Estimated by a model fitted to DFT

Formula, Method, Remark, Work of separation (WoS) [J/m2]
NbSe3(001)/TaO2(110), ML-estimated r2SCAN+rVV10, -, 0.87
I4/mcm Fe2B(211) on R-3 ZnSnF6(11-20), ML-estimated r2SCAN+rVV10, this method failed a lab check: work of separation, 0.98
WC(10-10)/NiFe2O4(100) [spinel (110)], ML-estimated r2SCAN+rVV10, this method failed a lab check: work of separation, 1.55
In(110)/V6Si5(010), ML-estimated r2SCAN+rVV10, -, 2.15
P213 PtAl(111) on R-3m RbSmO2(0001), ML-estimated r2SCAN+rVV10, this method failed a lab check: work of separation, 0.72
AlP(110)/SrMoO4(112), ML-estimated r2SCAN+rVV10, -, 0.73
PdCoO2(01-12)/Zr(10-11), ML-estimated r2SCAN+rVV10, -, 4.49
Ba2MgWO6(100)/CaS(100), ML-estimated r2SCAN+rVV10, -, 1.55